Surrogate-model predictions

When a Na–F defect pair (Na_Zn–F_i) in GaInO4Zn (P2/m, no. 10) (long-range-ordered alloy) is calculated with surrogate HSE06 hybrid DFT, the binding energy (positive if they attract) (Na_Zn(-1) + F_i(-1) → Na_Zn–F_i(-2)) is 0.21 eV.

When P on Hf's site next to interstitial F in monoclinic HfO2 (P21/c) is calculated with ML-estimated HSE06 hybrid DFT, the binding energy (positive if they attract) (P_Hf(+1) + F_i(0) → P_Hf–F_i(+1)) is 0.58 eV.

When a C–Fe defect pair (CN–FeAl) in wurtzite AlN (P6_3mc, no. 186) is calculated with ML-estimated HSE06 hybrid DFT (remark: shallow levels aren't counted), the transition level above valence band (-1/-2) is 4.46 eV.

When Ge on Be's site next to Se on O's site in wurtzite BeO (P63mc) is calculated with ML-estimated HSE06 hybrid DFT, the binding energy (positive if they attract) (between neutral defects) is 1.03 eV.

When a Cu–Sc defect pair (CuZr–ScZr) in m-O2Zr is calculated with ML-estimated HSE06 hybrid DFT, the binding energy (positive if they attract) (Cu_Zr(-2) + Sc_Zr(-1) → Cu_Zr–Sc_Zr(-3)) is -0.14 eV.

When a Ga–Sn defect pair (GaSi–SnSi) in zinc-blende GeSi (long-range-ordered alloy) is calculated with ML-estimated HSE06 hybrid DFT, the binding energy (positive if they attract) (between neutral defects) is -0.02 eV.

We ran estimated HSE06 hybrid DFT on a N–Si defect pair (NO–SiO) in cubic O3Y2 and found that its binding energy (positive if they attract) (N_O(-1) + Si_O(+6) → N_O–Si_O(+5)) is 3.51 eV.

When an In–Ni defect pair (In_Zn–Ni_i) in wurtzite OZn is calculated with ML-estimated HSE06 hybrid DFT, the binding energy (positive if they attract) (Fermi level at the conduction band's bottom) is 0.03 eV.